ML-r2SCAN with hybrid band edges predicts that the interface between Al0.5Be0.5O1.5Ga0.17 and GaN (remark: a learned potential made the glass; this method failed a lab check) has a conduction-band edge of Al0.5Be0.5O1.5Ga0.17 above that of GaN of 2.2 eV.